amorphous Al54La46 oxynitride with 15% N | ML-DFT-r2SCAN (remark: a learned potential made the glass) | static relative permittivity ε_r: 17.4
glassy IGTO (Sn:In:Ga = 43:29:28) | ML-DFT-r2SCAN (remark: a learned potential made the glass) | static relative permittivity ε_r: 14.4
glassy Si29.9B6.6O51.5N12.1 | ML-DFT-r2SCAN (remark: a learned potential made the glass) | static relative permittivity ε_r: 4.32
glassy Bi-C-N (14 at.% C and 5 at.% N, balance Bi, 2.417 g/cc) | ML-DFT-r2SCAN (remark: a learned potential made the glass) | static relative permittivity ε_r: 26.6
glassy Si30.2Ti9O25.5N35.3 | ML-DFT-r2SCAN (remark: a learned potential made the glass) | static relative permittivity ε_r: 10.0
glassy zinc tin silicon indium oxide (Zn0.72Sn0.12Si0.11In0.05O1.255) | ML-DFT-r2SCAN (remark: a learned potential made the glass) | static relative permittivity ε_r: 12.4
glassy aluminum boron phosphorus oxide (Al0.44B0.37P0.19O1.69) | ML-DFT-r2SCAN (remark: a learned potential made the glass) | static relative permittivity ε_r: 4.97
glassy lanthanum titanium zirconium oxide (La0.61Ti0.32Zr0.07O1.695) | ML-DFT-r2SCAN (remark: a learned potential made the glass) | static relative permittivity ε_r: 24.4
glassy aluminum tin indium oxide (Al0.45Sn0.42In0.13O1.71) | ML-DFT-r2SCAN (remark: a learned potential made the glass) | static relative permittivity ε_r: 12.4
glassy tantalum silicon zirconium yttrium oxide (Ta0.51Si0.21Zr0.2Y0.08O2.215) | ML-DFT-r2SCAN (remark: a learned potential made the glass) | static relative permittivity ε_r: 14.8
glassy Sb-Se-Ge (38 at.% Se and 21 at.% Ge, balance Sb) | ML-DFT-r2SCAN (remark: a learned potential made the glass) | static relative permittivity ε_r: 28.5
glassy Se-S-Sn (8 at.% S and 4 at.% Sn, balance Se) | ML-DFT-r2SCAN (remark: a learned potential made the glass) | static relative permittivity ε_r: 8.3